Estimates, from a fitted model

Columns: ML-estimated fundamental gap [eV]; ML-estimated room-temperature thermal conductivity [W/(m K)]
Ba2YNb0.7As0.3Ce0.016O6.032 = 3.78, 2.7
Be1 Fe8 Ni3 O17 Zn1 = 2.00, 6.3
K3LaCl6 = 6.43, 1.0
ZnSc2S3.68Se0.32 = 2.01, 3.0
K2 Mg1 Se4 Sn1 = 2.43, 1.0
Bi1 Ga4 In1 S9 = 2.28, 0.9
S11 Tl4 V2 = 1.52, 0.76
ZrS0.7Se1.3 = 1.31, 5.7